Machine-learning estimates for materials that may not exist (not first-principles results)

ML-DFT (r2SCAN) run on MnPdVSe4 (space group Cm, monoclinic), neutral selenium vacancy defect, Se-rich finished: E_f = 1.41 eV
ML-DFT (r2SCAN) run on Fe7Nb (space group I4/mmm, tetragonal), neutral niobium vacancy defect, Nb-rich finished: E_f = 2.44 eV
ML-DFT (r2SCAN) run on Ge2Bi2Ru2O11 (space group P21/m, monoclinic), neutral oxygen vacancy defect, O-rich finished: E_f = 2.88 eV
ML-DFT (r2SCAN) run on Fe5In2P (space group I4/mcm, tetragonal), neutral phosphorus vacancy defect, P-rich finished: E_f = 2.18 eV
ML-r2SCAN+rVV10 run on As2Se2S (space group R-3m), neutral As vacancy, As-rich finished: E_f = 1.30 eV
ML-r2SCAN+rVV10 run on C4H4O2Br2 (space group P-1, triclinic), neutral oxygen vacancy defect, O-rich finished: E_f = 2.28 eV
ML-DFT (r2SCAN) run on Bi3AlO6 (space group Cmc21, orthorhombic), neutral oxygen vacancy defect, O-rich finished: E_f = 3.50 eV
ML-DFT (r2SCAN) run on La3SbO7 (space group Cmcm, orthorhombic), neutral oxygen vacancy defect, O-rich finished: E_f = 3.90 eV
ML-DFT (r2SCAN) run on LaAuCa (space group P-62m, hexagonal), neutral gold vacancy defect, Au-rich finished: E_f = 2.31 eV
ML-r2SCAN+rVV10 run on Zn20Al19Sb3As20S18 (space group Cm, monoclinic), neutral antimony vacancy defect, Sb-rich finished: E_f = 1.16 eV
ML-r2SCAN+rVV10 run on BiPaTe4 (space group P2/m, monoclinic), neutral protactinium vacancy defect, Pa-rich finished: E_f = 5.27 eV
ML-DFT (r2SCAN) run on Os2TiSi (space group Fm-3m, cubic), neutral osmium vacancy defect, Os-rich finished: E_f = 0.90 eV
ML-DFT (r2SCAN) run on LaHf3N4 (space group P63/mmc, hexagonal), neutral nitrogen vacancy defect, N-rich finished: E_f = 3.71 eV
ML-DFT (r2SCAN) run on RaSrTi2O6 (space group P4/mmm, tetragonal), neutral strontium vacancy defect, Sr-rich finished: E_f = 9.52 eV
ML-DFT (r2SCAN) run on KRh2Sn (space group P63/mmc, hexagonal), neutral potassium vacancy defect, K-rich finished: E_f = 1.44 eV
ML-DFT (r2SCAN) run on Co2GeSi (space group Pmn21), neutral Ge vacancy, Ge-rich finished: E_f = 2.02 eV
ML-r2SCAN+U run on Sr3NiRu2O9 (space group P63/mmc), neutral Ni vacancy, Ni-rich finished: E_f = 3.66 eV
ML-r2SCAN+U run on HgSb2O6 (space group P42/mnm), neutral Sb vacancy, Sb-rich finished: E_f = 10.67 eV
ML-r2SCAN+rVV10 run on ordered Zn0.2Cd0.8Se (space group R3m, rhombohedral), neutral zinc vacancy defect, Zn-rich finished: E_f = 3.56 eV
ML-r2SCAN+rVV10 run on HgMnTe2 (space group R3m), neutral Te vacancy, Te-rich finished: E_f = 1.69 eV
ML-DFT (r2SCAN) run on Co2AlN (space group P63/mmc, hexagonal), neutral aluminum vacancy defect, Al-rich finished: E_f = 2.57 eV
ML-DFT-PBEsol run on Y5CuAgPd (space group Fmmm, orthorhombic), neutral palladium vacancy defect, Pd-rich finished: E_f = 2.46 eV
ML-DFT (r2SCAN) run on InGa35N36 (space group P3m1, trigonal), neutral nitrogen vacancy defect, N-rich finished: E_f = 2.84 eV
ML-r2SCAN+U run on Sm3AuO6 (space group P-1, triclinic), neutral gold vacancy defect, Au-rich finished: E_f = 4.85 eV
ML-DFT (r2SCAN) run on HfSi2Te2 (space group Immm, orthorhombic), neutral tellurium vacancy defect, Te-rich finished: E_f = 2.28 eV
ML-DFT (r2SCAN) run on Heusler DyAu2In, neutral indium vacancy defect, In-rich finished: E_f = 1.70 eV
ML-DFT (r2SCAN) run on YMgO2F (space group R3m), neutral Y vacancy, Y-rich finished: E_f = 14.45 eV
ML-DFT (r2SCAN) run on Hf3V2Ga2Co2N (space group P63/mmc, hexagonal), neutral gallium vacancy defect, Ga-rich finished: E_f = 3.07 eV
ML-DFT (r2SCAN) run on Ba2SnTaO6 (space group Fm-3m, cubic), neutral oxygen vacancy defect, O-rich finished: E_f = 4.58 eV
ML-r2SCAN+rVV10 run on Zn2SrS3 (space group Cc), neutral Sr vacancy, Sr-rich finished: E_f = 6.97 eV
ML-DFT (r2SCAN) run on Zr2GaAg2Pt2N (space group P1, triclinic), neutral zirconium vacancy defect, Zr-rich finished: E_f = 3.76 eV
ML-DFT (r2SCAN) run on ThIn2Ru9 (space group C2/m), neutral Ru vacancy, Ru-rich finished: E_f = 0.68 eV